Estimates for ideal, clean interfaces

Task: estimate the surrogate r2SCAN+rVV10 result for Nb3B2(111) deposited on Ti2N(210).
Answer: work of interfacial separation 4.7 J m⁻²

Q: What does surrogate r2SCAN+rVV10 give for P6/mmm ZrB2(10-11) on Cmcm Pd3S(110)?
A: The work of interfacial separation is 3.59 J m⁻².

Q: What does surrogate r2SCAN+rVV10 give for Pd2B(110) deposited on Ag3PS4(100) (remark: this method failed a lab check: work of separation)?
A: The work of interfacial separation is 1.49 J m⁻².

Task: estimate the surrogate r2SCAN+rVV10 result for Pnma Ni2Ge(100) on Pnma NiGe(001).
Answer: work of interfacial separation 2.41 J m⁻²

Task: estimate the surrogate r2SCAN+rVV10 result for hexagonal NbN(10-11) deposited on Au(110).
Answer: work of interfacial separation 3.23 J m⁻²

Task: estimate the surrogate r2SCAN+rVV10 result for Co2AlSi2(0001) deposited on WP2(111).
Answer: work of interfacial separation 2.44 J m⁻²

Q: What does surrogate r2SCAN+rVV10 give for Fm-3m Pt(111) on I4/mcm Ta5Ge3(110)?
A: The work of interfacial separation is 5.42 J m⁻².

Q: What does surrogate r2SCAN+rVV10 give for NbP(001) deposited on TiW(110) [bcc (110)]?
A: The work of interfacial separation is 4.51 J m⁻².

Q: What does surrogate r2SCAN+rVV10 give for I41md NbP(001) on Im-3m Mo(100)?
A: The work of interfacial separation is 4.39 J m⁻².

Task: estimate the surrogate r2SCAN+rVV10 result for I41/amd Mo2N(001) on P-3m1 La2O2Se(0001) (remark: this method failed a lab check: work of separation).
Answer: work of interfacial separation 1.27 J m⁻²

Task: estimate the surrogate r2SCAN+rVV10 result for Li3Sb(111) deposited on Ga4GeO8(20-1).
Answer: work of interfacial separation 1.05 J m⁻²

Task: estimate the surrogate r2SCAN+rVV10 result for Imma BaAg2(011) on P-3m1 Sc2C(10-10).
Answer: work of interfacial separation 1.48 J m⁻²

Q: What does surrogate r2SCAN+rVV10 give for MgAu(100) deposited on Pa(110)?
A: The work of interfacial separation is 2.97 J m⁻².

Q: What does surrogate r2SCAN+rVV10 give for RbI(110) deposited on Ba2ZnSb2(010)?
A: The work of interfacial separation is 0.38 J m⁻².

Q: What does surrogate r2SCAN+rVV10 give for Pd4Se(100) deposited on HoS(100)?
A: The work of interfacial separation is 2.65 J m⁻².

Task: estimate the surrogate r2SCAN+rVV10 result for Pa-3 PdAs2(110) on Pm-3m BaZrO3(110) (remark: this method failed a lab check: work of separation).
Answer: work of interfacial separation 1.2 J m⁻²